Read every value below as a machine-learned estimate of what the stated method would give, not as a calculation or measurement. Some random noise has been added.

Here the bulk-to-interface segregation energy for an interface between Mg (hcp) and Si(001) containing a single S atom replacing Si (remark: an idealized interface) is given by estimated r2SCAN as about -3.1 eV.
For a complex of Pd occupying one W site and the S monovacancy at nearest-neighbour separation in monolayer WS2, the complex binding energy (sum of the two neutral formation energies minus that of the neutral pair) at the estimated HSE06 level of theory is about 2.04 eV.
This section concerns a film of Pb(001) on Ta-ended TaB2(0001) (aluminium diboride structure) with Cr at 4.0 atoms per nm² at the interface (remark: not checked against measurements), whose interfacial work of separation in estimated r2SCAN is 2.5 J/m².
For an interface holding 5.7e14 atoms/cm² of N between Sn(100) and YF3(001) (β-YF3 structure) (remark: this method failed a lab check: a work of adhesion's change between two substrates), the estimated r2SCAN+rVV10 relaxed separation work (lower of the values for leaving the impurity on the film or on the substrate) is 0.87 J/m2.
Modelling SiGe containing the W interstitial and the Ta_i defect as nearest neighbours with estimated HSE06, one finds that the complex binding energy (sum of the two neutral formation energies minus that of the neutral pair) is 0.7 eV.
Method: estimated HSE06; property: defect-defect binding energy; structure: the N interstitial paired with Cu occupying one In site at nearest-neighbour distance in zinc-blende InP (remark: all defects neutral); value: about 1.28 eV.
The value we adopt for the estimated r2SCAN+rVV10 work of adhesion (energy per area to part the interface into relaxed surfaces, leaving the impurity where the energy is lower) of the Rh(001)/polar orthorhombic hafnia-type HfO2(100) interface with S at 8.9 atoms per nm² (remark: this method failed a lab check: a work of adhesion's change between two substrates) is 0.4 J/m2.
Estimated r2SCAN puts the segregation energy (best interface site versus semiconductor bulk, negative values favour pile-up) for Bi on the Si sublattice sitting between the Cr3Ga film and the Si(111) surface (remark: an idealized interface) at about -0.8 eV.
Q: What is the estimated HSE06 neutral complex binding energy for a defect pair in germanium with a substitutional La atom next to substitutional Y on the Ge site? A: 2.47 eV.
The short answer is that the estimated r2SCAN+rVV10 work of separation after relaxation for Y(0001) deposited over H at 8.2 atoms per nm² on Ta-ended CuAl2-type Ta2B(001) (remark: this method has passed no lab check, and failed one on pairs that react) is about 2.5 J/m2.
